Estimates for ideal, clean interfaces

cubic Co₂MnSn(110)/orthorhombic indium oxyfluoride (011) stack / ML-predicted r2SCAN+rVV10 (remark: this method failed a lab check: work of separation) / work of separation: 1.34 J/m²
orthorhombic trinickel boride (010)/tetragonal zirconium dihydride (101) stack / ML-predicted r2SCAN+rVV10 / work of separation: 3.48 J/m²
hexagonal tungsten diboride (0001)/orthorhombic barium disilicate (100) stack / ML-predicted r2SCAN+rVV10 (remark: this method failed a lab check: work of separation) / work of separation: 0.32 J/m²
cubic cesium(100)/rhombohedral RbNdS₂(10-14) stack / ML-predicted r2SCAN+rVV10 (remark: this method failed a lab check: work of separation) / work of separation: 0.29 J/m²
trigonal zirconium ditelluride (0001)/orthorhombic hafnium pentatelluride (010) stack / ML-predicted r2SCAN+rVV10 / work of separation: 0.24 J/m²
cubic ruthenium aluminide (100)/monoclinic Co₂Al₉(101) stack / ML-predicted r2SCAN+rVV10 / work of separation: 5.95 J/m²
cubic sodium(100)/hexagonal ThNi₂(0001) stack / ML-predicted r2SCAN+rVV10 / work of separation: 1.57 J/m²
TiAl(101) on RhSi(110) (FeSi structure) / ML-predicted r2SCAN+rVV10 (remark: this method has passed no lab check, and failed one on pairs that react) / work of separation: 3.26 J/m²